Predictions of a model fitted to DFT (not simulated directly):

[ML-r2SCAN on a learned potential's paths] B7Mg7O20Ti2 (Cm, #8), magnesium diffusion via vacancies, path: the easiest: migration barrier = 1.58 eV
[ML-r2SCAN+rVV10] glassy Ti0.45La0.32Al0.23O1.725 (remark: a learned potential made the glass): per-atom formation energy = -3.49 eV per atom
[ML-r2SCAN+rVV10] cesium mercury tin telluride Cs2HgSnTe4 (I-42m, #121) (remark: without LO-TO splitting): highest-frequency Γ mode without LO–TO splitting = 186 1/cm
[ML-r2SCAN meta-GGA] intermetallic Tb3Co2Bi3(110) slab (Cmcm, #63): E_surf = 0.79 J/m2
[ML-r2SCAN meta-GGA] gold zirconium germanide Au2ZrGe (P4/mmm, #123), (001) surface: r2SCAN-calculated adsorption energy E_ads for COOH = -0.77 eV
[ML-r2SCAN meta-GGA] intermetallic TiAl(110) slab (I41/amd, #141): E_surf = 1.77 J/m2
[an ML model of the study of adsorption in HSE06 (starting from r2SCAN's structures)] calcium ruthenium silicide Ca2RuSi2 (P-3, #147), (0001) surface: HSE06 adsorption energy of H = -0.64 eV
[ML-r2SCAN meta-GGA] iridium containing dissolved mercury at 900 kelvin: intergranular segregation free energy = -0.94 eV
[ML-r2SCAN meta-GGA] glassy Ga0.45Zn0.31Ge0.19Hf0.05O1.465 (remark: a learned potential made the glass): total dielectric constant (electronic + ionic) = 11.6
[ML-r2SCAN meta-GGA] phosgenite-type Br2CO3Pb2: electron effective mass m* = 0.58 m0
[ML-r2SCAN with hybrid band edges] amorphous La0.7Hf0.3O1.41N0.16 on 4H-SiC (remark: a learned potential made the glass; this method failed a lab check): electron injection barrier = 0.32 eV
[ML-HSE06 + SOC] interface of Si0.125Ge0.875 with In0.25Al0.75P, coherently strained to (001)-oriented GaAs (remark: this method failed a lab check): band offset VBM(Si0.125Ge0.875) − VBM(In0.25Al0.75P) = 1.35 eV
[ML-r2SCAN meta-GGA] Ga6Li4Rh17Sc6Sn3 (P4/mbm, #127): elastic shear modulus = 78 GPa
[ML-HSE06 with spin-orbit coupling where it matters, averaged at 300 K, over all directions] yttrium scandium telluride Y3ScTe6 (C2/c, #15): HSE06 mean hole effective mass m_h* = 0.36 m0
[ML-r2SCAN meta-GGA] zirconium nickel germanide Zr3Ni2Ge7 (Cmmm, #65): ω_p = 3.46 eV
[ML-r2SCAN meta-GGA] Pb3Zr/a-Al2O3 interface (remark: a learned potential made the glass): unrelaxed W_sep = 0.43 J/m2
[ML-r2SCAN with HSE06 band edges] GeO4Ti (F-43m, #216), oxygen self-interstitial (remark: further charges may be stable): donor level (+/0) above E_v = 1.19 eV
[ML-HSE06 + SOC] interface of In0.25Al0.75N with In0.1875Al0.8125N, coherently strained to (0001)-oriented AlN (remark: this method failed a lab check): band offset VBM(In0.25Al0.75N) − VBM(In0.1875Al0.8125N) = 0.14 eV
[ML-r2SCAN meta-GGA] ordered Sc0.25Al0.75N (Pm-3m, #221) (remark: without LO-TO splitting): highest-frequency Γ mode without LO–TO splitting = 681 1/cm
[ML-r2SCAN meta-GGA] lead zinc indium oxide PbZnIn2O6 (R3, #146): elastic shear modulus = 55 GPa
[ML-r2SCAN with HSE06's shift] glassy Hf0.46Zr0.26Si0.23Ta0.05O2.025 (remark: a learned potential made the glass; this method failed a lab check): predicted optical band gap E_g from the Tauc plot = 5.32 eV
[ML-r2SCAN meta-GGA] largely disordered PbTi/a-ZrO2 interface (remark: a learned potential made the glass): unrelaxed W_sep = 1.92 J/m2
[ML-r2SCAN meta-GGA] BaMn2SiSe6 (P1), (01-2) surface: E_surf = 0.33 J/m2
[an ML model of the study of adsorption in HSE06+D4 (starting from r2SCAN's structures)] terbium iron oxide TbFeO3 (R-3, #148), (10-10) surface: energy of adsorption of OH from the D4-corrected HSE06 hybrid functional = 0.91 eV